Estimates, from a fitted model

# ML-estimated enthalpy of formation [eV/atom]; ML-estimated bulk modulus [GPa]; ML-estimated volume per atom [Å³]
BaCo2 0.14 55 21
Tb(BSe2)3 -0.69 39 21
TeRuO4 -1.13 77 12.8
LuO2 -3.35 180 12.1
Cd3Si 0.07 61 21
Mo9O11 -1.67 170 11.8
Co2Ga -0.19 170 11.7
RbZnICl2 -1.60 13 33
S7NbNd3 -1.96 69 22
MgCu -0.10 69 15.5
Ho4Al2S9 -2.01 72 22
Tb3Ru4B4 -0.57 160 14.5
Pbcn MgH8I2O4 -1.15 17 14.1
Ga3Al7 -0.03 73 17.3
DyHg3 -0.45 70 23
P6_3/mmc Ca2La -0.04 22 42
K2CrHg4Au5 -0.19 60 22
P4/nmm Ag2Sb 0.01 72 20
Ag3SbSe3 -0.18 26 24
TmH3 -0.63 90 9.1
I4/mmm V1.4Mn1.4Ga -0.30 130 13.7
TiCl0.06H1.44 -0.51 120 8.7
PbS2 -0.36 56 24
R-3m BaK2Mo2O8 -2.44 40 17.0